Estimated by a model fitted to DFT

{"formula": "rhombohedral Ba2NF(10-14) with a tetragonal Co2B(101) overlayer", "xc": "ML-estimated r2SCAN+rVV10", "remark": "this method failed a lab check: work of separation", "W_sep [J m⁻²]": 1.8}
{"formula": "Pt3Sn(111) in contact with C54-type TiSi2(010)", "xc": "ML-estimated r2SCAN+rVV10", "remark": "this method has passed no lab check, and failed one on pairs that react", "W_sep [J m⁻²]": 3.6}